Estimates for ideal, clean interfaces

| Crystal | Theory | Remark | Ideal work of separation [J/m²] |
|---|---|---|---|
| R-3m Bi(01-12) on Cmc21 Ag2GeS3(110) | ML-r2SCAN+rVV10 | this method failed a lab check: work of separation | 0.62 |
| film of Cmme Pb2OClF (010) on Pnnm FeP2 (101) | ML-r2SCAN+rVV10 | - | 0.7 |
| film of Cmcm YSi (010) on P6/mmm AlB2 (0001) | ML-r2SCAN+rVV10 | - | 2.66 |
| film of R-3 MgTiO3 (0001) on P63/mmc MgMoN2 (0001) | ML-r2SCAN+rVV10 | - | 3.05 |
| film of I4/mmm Mn2Au (110) on Cmc21 Zn2PN3 (100) | ML-r2SCAN+rVV10 | this method failed a lab check: work of separation | 1.55 |
| film of P4/mmm TiAl (001) on P21/c Ca3WO6 (001) | ML-r2SCAN+rVV10 | this method failed a lab check: work of separation | 2.69 |
| film of Fm-3m Ni (110) on P63/mmc MoS2 (0001) | ML-r2SCAN+rVV10 | this method failed a lab check: work of separation | 1.7 |
| Ni(001) on KMgF3(110) (cubic perovskite structure) | ML-r2SCAN+rVV10 | this method failed a lab check: a work of adhesion's change between two substrates | 0.65 |
| Al3Sc(111) on HfSiO4(101) (zircon structure) | ML-r2SCAN+rVV10 | this method failed a lab check: a work of adhesion's change between two substrates | 1.54 |
| P63/mmc Be(0001) on P4/nmm Bi2OS2(001) | ML-r2SCAN+rVV10 | this method failed a lab check: work of separation | 0.69 |
| Cd (0001) bonded to HfO2 (100) (polar orthorhombic hafnia structure) | ML-r2SCAN+rVV10 | this method failed a lab check: a work of adhesion's change between two substrates | 0.55 |
| film of Fm-3m Pd (111) on Pm-3m ScF3 (110) | ML-r2SCAN+rVV10 | this method failed a lab check: work of separation | 0.45 |
| film of Pm-3m PrCd (111) on Pm-3m ErMg (111) | ML-r2SCAN+rVV10 | - | 2.48 |
| Cc Ga2Se3(010) on R3c BiAlO3(11-20) | ML-r2SCAN+rVV10 | - | 1.22 |
| film of Fd-3m YPt2 (110) on I4/mmm VNi3 (001) | ML-r2SCAN+rVV10 | - | 4.07 |
| film of P21/c La2SiO5 (100) on Pnma TlF3 (101) | ML-r2SCAN+rVV10 | - | 1.85 |